Surrogate-model predictions

- baddeleyite (zirconia), complex of a substitutional titanium impurity at the zirconium site and a substitutional sulfur impurity at the oxygen site: surrogate HSE06 E_bind (isolated defects minus complex) for (S_{O}-Ti_{Zr}) (q = +4) formed from S_{O} (q = +4) + Ti_{Zr} (q = 0) 1.25 eV
- monoclinic hafnium oxide (P2_1/c), complex of a substitutional nitrogen impurity at the oxygen site and a substitutional nitrogen impurity at the oxygen site: ML-predicted HSE06 E_bind (isolated defects minus complex) for (N_{O}-N_{O}) (q = +4) formed from N_{O} (q = +2) + N_{O} (q = +2) 2.91 eV